Provenance: each value below was estimated by a machine-learned model emulating the named method, and none was calculated or measured. Some random noise has been added.

Q: What is the surrogate r2SCAN solute segregation energy (energy with the dopant at its preferred interface site less that with it in the semiconductor) for one Nb atom in an interstitial position placed at the ZrMo2-on-Si(001) interface (remark: an idealized interface)? A: -2.61 eV.
Result for a substitutional Al atom at the interface of Lu5Si3 (relaxed from COD 7222809) on Si(001) (remark: an idealized interface), surrogate r2SCAN level, dopant segregation energy: -1.1 eV.
For reference, the surrogate r2SCAN best-site segregation energy for the Bi-on-Si substitution at the interface of RhSi on Si(001) (remark: an idealized interface) is about -1.1 eV.
Checked the surrogate r2SCAN interface segregation energy for the Te-on-Si substitution placed at the NbCo2Ga-on-Si(001) interface (remark: an idealized interface) and got -1.5 eV.
Estimated segregation energy per atom (most stable interface position minus a position inside the semiconductor) for the S_i defect at the Al/SiGe(110) interface (remark: an idealized interface) (surrogate r2SCAN): -1.6 eV.
Within surrogate r2SCAN, the segregation energy (minimum dopant energy over interface sites minus its energy within the semiconductor) for P on a host lattice site in the interfacial region of GdSi/Ge(001) (remark: an idealized interface) comes to -3.1 eV.
Within surrogate r2SCAN, the interface segregation energy (lowest-energy interface site minus semiconductor bulk site) for S on a host lattice site where Cr3Si meets SiGe(110) (remark: an idealized interface) comes to -1.98 eV.
Our surrogate r2SCAN estimate of the interfacial segregation energy for the YRh/Si(001) interface with S occupying one Si site (remark: an idealized interface) is -2.6 eV.
